Approximate values from a learned model for materials that may not exist.

Compound & Theory & Mass density [g cm⁻³] \\
\hline
a-Ga$_{35}$Sb$_{65}$ & an ML model of a learned potential & 5.46 \\
a-Ge$_{19}$Si$_{6}$Sb$_{30}$Te$_{35}$S$_{10}$ & an ML model of a learned potential & 5.19 \\
a-Ge$_{19}$As$_{19}$Se$_{29}$S$_{33}$ & an ML model of a learned potential & 3.38 \\
a-Ge$_{15}$Si$_{32}$As$_{32}$Te$_{21}$ & an ML model of a learned potential & 4.39 \\